Estimates only: a machine-learned model predicted what each named method would give, and no value below is a calculation or measurement. Some random noise has been added.

In this work, the binding energy (cost of moving the two defects far apart, all species neutral) for an empty Ga lattice site and one Ag atom in place of a host Ga atom in adjacent positions in the In0.5Ga0.5As, with In and Ga in alternate (001) planes (the real alloy is mostly random) lattice at the ML-estimated HSE06 level is 0.3 eV.
The ML-estimated HSE06 prediction for the pairwise binding energy of an adsorbed Ag atom and the Pt adatom in adjacent positions in the monolayer WSe2 lattice (remark: all defects neutral) is 1.8 eV.
ML-estimated HSE06 puts the defect binding energy (pair and separate parts all uncharged, positive means bound) for the nearest-neighbour pair of Pd occupying one Ge site and the O_i defect in GeO2 (P3121) at 1.8 eV.
With ML-estimated HSE06, the defect binding energy (pair and separate parts all uncharged, positive means bound) for interstitial Cl paired with the Na interstitial at nearest-neighbour distance in cuprite Cu2O is about 2.3 eV.
If ML-estimated HSE06 is used for the 1NN complex of a single Ru interstitial with the H_O substitutional defect in Al2O3 (C2/m), the resulting binding energy (energy released when two neutral defects form a neutral pair) is 3.9 eV.
The ML-estimated HSE06 number for the neutral-pair binding energy (positive when the pair is more stable than its separate neutral parts) of the first-neighbour pair formed by a single Pt atom replacing Ge and the Au-on-Ge substitution in GeO2 (P42/mnm) is 0.6 eV.
Evaluating the binding energy (cost of moving the two defects far apart, all species neutral) for the 1NN complex of the H_S substitutional defect with Cd on the W sublattice in monolayer WS2 with ML-estimated HSE06 gives 1.8 eV.
The ML-estimated HSE06 value of the binding energy (neutral pair relative to its separate neutral parts, positive if bound) for the defect formed when the V_O defect captures the Co_i defect in rock-salt MgO is 5.0 eV.
Our ML-estimated HSE06 estimate of the defect-pair binding energy (all species neutral, positive for attraction) for the 1NN complex of substitutional Au on the Ce site with an extra Cl atom between lattice sites in fluorite CeO2 is about 1.2 eV.
System: the 1NN complex of an interstitial W atom with C occupying one Sr site in tetragonal SrTiO3; functional: ML-estimated HSE06; binding energy (drop in energy from two distant neutral defects to one neutral pair): 5.9 eV.
The value we adopt for the ML-estimated HSE06 neutral-state binding energy of the first-neighbour pair formed by the Al_i defect and the Nb_i defect in La2O3 is -0.2 eV.
If ML-estimated HSE06 is used for the nearest-neighbour configuration of an adsorbed Fe atom and Sb at a site normally held by S in monolayer WS2, the resulting neutral-state binding energy is about 2.4 eV.
The ML-estimated HSE06 number for the binding energy (cost of moving the two defects far apart, all species neutral) of P at a site normally held by Mo with a single Li adatom as its nearest neighbour in monolayer MoS2 is about 2.4 eV.
